Surrogate-model predictions

Compound & Symmetry & Case & Method & Migration barrier [eV] \\
\hline
θ-alumina & C2/m & tantalum diffusing interstitially, q = +2 & ML-predicted r²SCAN & 1.58 \\
zinc-blende ZnS & F-43m & bromine diffusing interstitially, q = -1 & surrogate r²SCAN & 0.6 \\
β-gallium oxide & C2/m & iron diffusing interstitially, q = 0 & ML-estimated r²SCAN & 0.13 \\
gallium nitride & - & V_Ga-mediated As_Ga diffusion, q = -1 & ML-estimated r²SCAN & 2.93 \\
gallium antimonide & - & V_Ga-mediated Ti_Ga diffusion, q = -1 & surrogate r²SCAN & 1.69 \\
platinum & - & V_Pt-mediated Co_Pt diffusion & ML-r²SCAN & 1.21 \\
bulk 2H-tungsten disulfide & P63/mmc & silicon diffusing interstitially, q = +4 & ML-estimated HSE06 & 1.52 \\
monoclinic zirconia & P21/c & ruthenium diffusing interstitially, q = 0 & ML-predicted HSE06 & 2.56 \\
zircon-type ZrSiO4 & I41/amd & tin diffusing interstitially, q = +4 & surrogate r²SCAN & 1.21 \\
gallium arsenide & - & sulfur diffusing interstitially, q = -2 & estimated r²SCAN & 1.06 \\
bixbyite yttrium oxide & Ia-3 & copper diffusing interstitially, q = +2 & ML-estimated r²SCAN & 1.29 \\
rutile titanium dioxide & P42/mnm & nickel diffusing interstitially, q = +4 & ML-r²SCAN & 1.85 \\
orthorhombic nickel monosilicide & Pnma & V_Si-mediated Ru_Si diffusion & ML-predicted r²SCAN & 1.94 \\
rutile germanium dioxide & P42/mnm & lutetium diffusing interstitially, q = +3 & ML-estimated HSE06 & 1.53 \\
zinc selenide & - & rhenium diffusing interstitially, q = +2 & ML-r²SCAN & 1.11 \\
gallium phosphide & - & sodium diffusing interstitially, q = +1 & ML-predicted r²SCAN & 1.03 \\
bixbyite indium oxide & Ia-3 & V_In-mediated Lu_In diffusion, q = -3 & ML-HSE06 & 2.52 \\
titanium nitride & - & V_N-mediated Mn_N diffusion & ML-predicted r²SCAN & 3.7 \\
cadmium telluride & - & V_Cd-mediated Ta_Cd diffusion, q = +1 & estimated r²SCAN & 1.55 \\
rutile tin dioxide & P42/mnm & hydrogen diffusing interstitially, q = -1 & ML-estimated r²SCAN & 0.8 \\
zircon-type hafnium silicate & I41/amd & yttrium diffusing interstitially, q = +3 & ML-r²SCAN & 1.05 \\
InP & F-43m & Zr migration by the interstitial mechanism, zinc-blende, charge +2 & surrogate r²SCAN & 1.49 \\
magnesium oxide & - & V_Mg-mediated C_Mg diffusion, q = 0 & surrogate r²SCAN & 2.86 \\
ordered zinc-blende SiGe & F-43m & cobalt diffusing interstitially, q = -1 & surrogate HSE06 & 0.57 \\